All values below are estimates from a machine-learned model of what the named method would give, not calculations or measurements. Some random noise has been added.

Note on the S_i defect at the CoSi/Si(110) interface (remark: an idealized interface): interface segregation energy (referenced to the dopant inside the semiconductor, negative if the best interface site attracts it) with ML-predicted r2SCAN is -2.0 eV.
What does ML-predicted r2SCAN give for the best-site segregation energy of substitutional Sb sitting between the RhSn (relaxed from COD 1538742) film and the Si(111) surface (remark: an idealized interface)? about -1.1 eV.
Q: What is the ML-predicted r2SCAN segregation energy for one H atom in an interstitial position at the boundary between Si(001) and a film of amorphous TiO2 (remark: an idealized interface; a learned potential made the glass)? A: -0.9 eV.
For a system consisting of the Ru interstitial sitting between the C49-TiSi2 film and the Ge(111) surface (remark: an idealized interface), the ML-predicted r2SCAN segregation energy (energy change on moving the dopant from inside the semiconductor to its most stable interface site) is -2.67 eV.
Applied to one Ge atom in place of a host Si atom at the buried interface of YGa6-covered Si(111) (remark: an idealized interface), ML-predicted r2SCAN gives the segregation energy per dopant atom as about -0.3 eV.
The dopant segregation energy that ML-predicted r2SCAN assigns to the W/SiGe(110) heterointerface hosting the Ni interstitial (remark: an idealized interface) is -1.99 eV.
ML-predicted r2SCAN | CaSi on Ge(110) with substitutional Se on the Ge site at the interface (remark: an idealized interface) | energy of segregation (dopant at the optimal interface site minus dopant in the semiconductor) | about -2.4 eV
Here the bulk-to-interface segregation energy for interstitial Nb at the Ge(001) face beneath a layer of Hf3Rh5 (relaxed from COD 1523697) (remark: an idealized interface) is given by ML-predicted r2SCAN as -2.5 eV.
The ML-predicted r2SCAN result for the solute segregation energy (energy with the dopant at its preferred interface site less that with it in the semiconductor) of substitutional S on the Ge site at the plane of contact between Yb3Ge5 (AlB2 type with ordered vacancies) and Ge(001) (remark: an idealized interface) is -2.71 eV.
Turning to an interstitial Ta atom located at the SiGe(001)/Sb (arsenic type) boundary (remark: an idealized interface), the ML-predicted r2SCAN segregation energy (final minus initial energy as the dopant leaves the semiconductor interior for the best interface site) amounts to about -1.5 eV.
The ML-predicted r2SCAN functional places the interfacial segregation energy for an interstitial Li atom at the Ge(001) face beneath a layer of Y5Si3 (remark: an idealized interface) at -0.90 eV.
Property: segregation energy; system: substitutional Mg on the Si site at the interface that Si(110) forms with NiGe (remark: an idealized interface); ML-predicted r2SCAN value: -3.2 eV.
Within ML-predicted r2SCAN, the segregation energy (energy change on moving the dopant from inside the semiconductor to its most stable interface site) for Bi on Ge(001) with Zr at an interstitial site at the interface (remark: an idealized interface) comes to -1.0 eV.
ML-predicted r2SCAN | Se on the Si sublattice at the boundary between SiGe(110) and a film of Rh2P (relaxed from COD 1539071) (remark: an idealized interface) | interfacial segregation energy | -2.0 eV
